Calculated results with some random noise added

At the approximate DFT (r2SCAN) level, diffusion of the Cl_O-v_O complex in rutile germania (charge state +3) (remark: The guest and the vacancy have formal charges of one sign, so they may repel, and be kept together only by the definition) shows a migration barrier in all three dimensions of 1.31 eV. According to approximate DFT (r2SCAN), F_i migration in ordered zinc-blende In0.5Ga0.5As (charge state -1) (remark: The lowest form's or the saddle's largest moves, in the smaller cell and then in HSE06, add up to over 0.8 Å, so HSE06's value is less sure) has a migration energy in the (0 0 1) plane of 0.35 eV. At the approximate DFT (r2SCAN) level, Br_i migration in bixbyite indium(III) oxide (charge state -1) (remark: In r2SCAN a form with the displaced host atom further from the guest, or the host further rearranged, lies up to 0.3 eV below the lowest compact form) shows a migration barrier in all three dimensions of 1.58 eV. According to approximate DFT (r2SCAN), Fe_i migration in MgO (magnesium oxide) (charge state +2, unpaired electrons: 4) has a migration barrier in all three dimensions of 0.28 eV. At the approximate hybrid DFT (HSE06) level, B migration by the vacancy mechanism in SiC [F-43m] (3C, on C's site, paired with a vacancy of C, charge +1) shows a migration barrier in all three dimensions of 5.89 eV. According to approximate hybrid DFT (HSE06), Zn_i migration in orthorhombic disilicon dinitride oxide (charge state 0) has a barrier to migration in the [0 0 1] direction of 0.2 eV. According to approximate hybrid DFT (HSE06), Mo migration by the interstitial mechanism in ZnS [F-43m] (zinc-blende, charge 0) (remark: At the highest saddle the closed shell isn't the lowest electronic state; If the spin changes on the way, to 4 unpaired electrons, the barrier in r2SCAN could be as low as 0.73 eV; If the spin changes on the way, to 4 unpaired electrons, the barrier in HSE06 could be as low as 0.77 eV; If the spin changes on the way, to 2 unpaired electrons, the barrier in r2SCAN in the smaller cell could be as low as 1.20 eV) has a migration barrier in all three dimensions of 2.01 eV. According to approximate hybrid DFT (HSE06), Pd_i migration in corundum aluminum oxide (charge state 0) has a migration energy in the (0 0 1) plane of 1.16 eV.